Crystal & Space group & System & Theory & Formation energy [eV] \\
\hline
MgCd3Se4 & #215 & neutral vacant cadmium site, Cd-rich conditions & ML-DFT (r2SCAN) & 3.99 \\
UTe2Br2 & #12 & neutral vacant bromine site, Br-rich conditions & ML-r2SCAN+rVV10 & 2.87 \\
Sc4PdMg3 & P4/mmm & neutral Pd vacancy, Pd-rich & ML-DFT (r2SCAN) & 2.60 \\
CuInS2 & I-42d & neutral Cu vacancy, Cu-rich & ML-DFT (r2SCAN) & 0.58 \\
NbCr2 & #227 & neutral vacant niobium site, Nb-rich conditions & ML-DFT (r2SCAN) & 4.27 \\
Ti2Te3S & #6 & neutral vacant sulfur site, S-rich conditions & ML-r2SCAN+rVV10 & 3.14 \\
GdInO2 & Pmmn & neutral Gd vacancy, Gd-rich & ML-DFT (r2SCAN) & 8.20 \\
SrB3Al2Mn2Se12 & #148 & neutral vacant selenium site, Se-rich conditions & ML-DFT (r2SCAN) & 0.86 \\
Ag2CdSiTeSe3 & #8 & neutral vacant silver site, Ag-rich conditions & ML-DFT (r2SCAN) & 0.21 \\
WO3(N2O4) & #4 & neutral vacant oxygen site, O-rich conditions & ML-DFT (r2SCAN) & 0.91 \\
Cu2SiS3 & #14 & neutral vacant sulfur site, S-rich conditions & ML-DFT (r2SCAN) & 2.44 \\
UCo3B2 & #191 & neutral vacant boron site, B-rich conditions & ML-DFT (PBEsol) & 1.98 \\